## orthorhombic La₃Cu₂₁Ni₁₀Pt₅ [#65]
ML-DFT-r2SCAN results
net magnetic moment: 0.001 μB/atom

## Mg4TeSe3 [I-42m]
ML-HSE06+D3 results
net magnetic moment: 0.000 μB/atom

## triclinic YC₃N₅ [#1]
ML-r2SCAN+rVV10 results
net magnetic moment: 0.000 μB/atom

## Gd3MgO [Pm-3m]
ML-r2SCAN+rVV10 results
net magnetic moment: 0.001 μB/atom